{"formula": "BaCuInSbO6", "sg": "#4", "xc": "ML-hybrid DFT (HSE06)", "estimated band gap [eV]": 3.4}
{"formula": "CdSrCaH4Cl2", "sg": "#129", "xc": "ML-hybrid DFT (HSE06)", "estimated band gap [eV]": 3.1}
{"formula": "KPb2GaCl6", "sg": "R3", "xc": "ML-hybrid DFT (HSE06)", "estimated band gap [eV]": 3.8}
{"formula": "Rb2CdSnCl6", "sg": "#148", "xc": "ML-hybrid DFT (HSE06)", "estimated band gap [eV]": 2.9}
{"formula": "LuY2O2Se2Br", "sg": "#107", "xc": "ML-hybrid DFT (HSE06)", "estimated band gap [eV]": 2.8}
{"formula": "ordered MnSi1.5Ge0.5", "sg": "#31", "xc": "ML-HSE06 with spin-orbit coupling", "estimated band gap [eV]": 0.1}
{"formula": "NiSbO2", "sg": "#166", "xc": "ML-hybrid DFT (HSE06)", "estimated band gap [eV]": 0.0}
{"formula": "ordered CdTe0.5S0.5", "sg": "#122", "xc": "ML-G0W0 with spin-orbit coupling", "estimated band gap [eV]": 1.7}
{"formula": "Ge3SeS2", "sg": "#9", "xc": "ML-hybrid DFT (HSE06)", "estimated band gap [eV]": 1.4}
{"formula": "SrSb2Te4", "sg": "#43", "xc": "ML-hybrid DFT (HSE06)", "estimated band gap [eV]": 0.9}
{"formula": "Li4CrVO6", "sg": "#5", "xc": "ML-hybrid DFT (HSE06)", "estimated band gap [eV]": 2.9}
{"formula": "ThNbVCdO8", "sg": "#2", "xc": "an ML model of an optimally tuned hybrid with spin-orbit coupling", "estimated band gap [eV]": 5.0}
{"formula": "Hf2Nb2Te3Se2S3", "sg": "#22", "xc": "ML-DD-RSH-CAM with spin-orbit coupling", "estimated band gap [eV]": 0.4}
{"formula": "MnAu2F8", "sg": "P-1", "xc": "ML-hybrid DFT (HSE06)", "estimated band gap [eV]": 1.7}
{"formula": "Ge5SiO12", "sg": "#2", "xc": "ML-hybrid DFT (HSE06)", "estimated band gap [eV]": 4.3}
{"formula": "Fr2NaIn3F12", "sg": "#1", "xc": "ML-hybrid DFT (HSE06)", "estimated band gap [eV]": 6.2}
{"formula": "Sr5Ga3F19", "sg": "#2", "xc": "ML-hybrid DFT (HSE06)", "estimated band gap [eV]": 8.5}
{"formula": "TlHgLaF6", "sg": "#2", "xc": "ML-hybrid DFT (HSE06)", "estimated band gap [eV]": 3.9}
{"formula": "Na4Mg3BeH12", "sg": "#14", "xc": "ML-hybrid DFT (HSE06)", "estimated band gap [eV]": 4.4}
{"formula": "Li3AgAu2Ga6O12", "sg": "P-31m", "xc": "an ML model of an optimally tuned hybrid with spin-orbit coupling", "estimated band gap [eV]": 2.6}
{"formula": "CaIrIn3", "sg": "#62", "xc": "ML-hybrid DFT (HSE06)", "estimated band gap [eV]": 0.0}
{"formula": "Y6SbAs2P3", "sg": "C2/m", "xc": "ML-hybrid DFT (HSE06)", "estimated band gap [eV]": 0.0}
{"formula": "C14H18Cl2W6O6Pd", "sg": "#2", "xc": "ML-hybrid DFT (HSE06)", "estimated band gap [eV]": 2.7}
{"formula": "Y16Hf15SbO56", "sg": "R-3m", "xc": "ML-hybrid DFT (HSE06)", "estimated band gap [eV]": 1.5}